Surrogate-model predictions

Compound	Method	Interfacial work of separation [J m-2]
Pmmn Cu3Sn(001) on P-3m1 Ti2O(01-11)	ML-r2SCAN+rVV10	2.52